About these data: all values are estimated by a machine-learned model of the named method and are neither calculated nor measured. Some random noise has been added.

The surrogate HSE06 prediction for the total vacancy-dopant binding energy of the Ga3SnV cluster in Ge (remark: all defects neutral) is 2.5 eV.
For reference, the surrogate HSE06 binding energy of the added interstitial for the complex formed when the Pd_i defect joins the B3V cluster in germanium (remark: all defects neutral) is 3.0 eV.
In this work, the binding energy (drop in energy from two distant neutral defects to one neutral pair) for the 1NN complex of the Mn-on-Ge substitution with the Mo_Ge substitutional defect in germanium at the surrogate HSE06 level is 1.68 eV.
We consider interstitial Sc at the boundary between Si(111) and a film of YPb2 (remark: an idealized interface), for which the surrogate r2SCAN interfacial dopant segregation energy is about -2.5 eV.
We report the surrogate HSE06 association energy (energy released on pairing, with all species neutral) for a pair of adjacent defects in silicon comprising Sn on a host lattice site and a substitutional Fe atom as 0.2 eV.
For Ir on Si(001) with Sn substituting for Si at the interface (remark: an idealized interface), we find the surrogate r2SCAN segregation energy (energy change on moving the dopant from inside the semiconductor to its most stable interface site) to be -0.9 eV.
Using surrogate HSE06, we find that the binding energy (separated minus paired, all defects neutral) for a defect pair in polar orthorhombic HfO2 with one H atom in place of a host O atom next to the Si-on-Hf substitution is 0.70 eV.
Estimated segregation energy (final minus initial energy as the dopant leaves the semiconductor interior for the best interface site) for an extra Mo atom between lattice sites located at the SiGe(001)/Os boundary (remark: an idealized interface) (surrogate r2SCAN): -2.4 eV.
Here the binding energy for an extra Cl atom between lattice sites captured by the O monovacancy in TiO2 (P42/mnm) (remark: all defects neutral) is given by surrogate HSE06 as 6.1 eV.
Surrogate HSE06 | the As_Si substitutional defect directly beside an interstitial Mo atom in Si | neutral-pair binding energy | 0.2 eV
The interfacial work of separation for TiC(110) (rock salt structure) coated with Co(0001), with a sheet density of 6.6e14 B atoms per cm² at the boundary (remark: not checked against measurements), according to surrogate r2SCAN, is 4.9 J/m2.
For Se on a host lattice site at the buried interface of alpha-FeSi2 (tetragonal)-covered Ge(001) (remark: an idealized interface), the surrogate r2SCAN interface segregation energy (lowest-energy interface site minus semiconductor bulk site) is about -2.5 eV.
For Si containing interstitial vanadium and the Pd_i defect as nearest neighbours, the pair binding energy (neutral charge states, negative if unbound) expected from surrogate HSE06 is 1.1 eV.
In surrogate HSE06, the pairwise binding energy associated with SiGe containing Fe substituting for Ge and W at an interstitial site as nearest neighbours (remark: all defects neutral) is 1.7 eV.
Within the surrogate HSE06 approximation, the pair binding energy (energy of the isolated neutral defects minus that of the neutral pair) for a single Nb atom replacing Zn as a nearest neighbour of a single S interstitial in zinc-blende ZnS takes the value 3.4 eV.
Modelling the Mo interstitial at the plane of contact between amorphous In0.9P0.1O1.6 and Si(001) (remark: an idealized interface; a learned potential made the glass) with surrogate r2SCAN, one finds that the interfacial dopant segregation energy is -0.2 eV.
The surrogate r2SCAN result for the segregation energy (dopant energy at the best interface site minus that inside the semiconductor) of the Nb3Rh/Si(110) interface with an extra Na atom between lattice sites (remark: an idealized interface) is -0.7 eV.
